Surrogate-model predictions

formula & functional & remark & ideal work of separation (W$_{sep}$) [J m⁻²] \\
\hline
LiZnN(110)/ZnRh$_2$O$_4$(110) interface & ML-predicted r²SCAN+rVV10 & - & 2.23 \\
Y$_2$C(0001)/LaSe(100) interface & ML-predicted r²SCAN+rVV10 & - & 1.21 \\
Mo$_5$Si$_3$(101)/TiAl(101) interface & ML-predicted r²SCAN+rVV10 & - & 4.17 \\
Pm-3m FeNi3(100) on F-43m CuI(110) & ML-predicted r²SCAN+rVV10 & this method failed a lab check: work of separation & 1.54 \\
Pm-3m CoAl(110) on P21/c Pt5Se4(001) & ML-predicted r²SCAN+rVV10 & - & 2.1 \\
Cmcm La3TaO7(001) on F-43m CdTe(110) & ML-predicted r²SCAN+rVV10 & - & 0.54 \\
Pnma BiCuS2(001) on I-4 ZnAl2Te4(100) & ML-predicted r²SCAN+rVV10 & - & 0.2 \\
MoC(10-10)/Dy(10-10) interface & ML-predicted r²SCAN+rVV10 & - & 4.1 \\
Pb$_2$ZrTiO$_6$(100) [perovskite (110)]/LaOF(100) interface & ML-predicted r²SCAN+rVV10 & - & 1.43 \\
LaMg$_2$(110)/Mo$_2$N(001) interface & ML-predicted r²SCAN+rVV10 & - & 2.47 \\
Pnma CaZrO3(010) on Fm-3m TbN(100) & ML-predicted r²SCAN+rVV10 & - & 1.66 \\
InGaAs$_2$(100) [zincblende (110)]/Cu$_2$SiS$_3$(010) interface & ML-predicted r²SCAN+rVV10 & - & 0.48 \\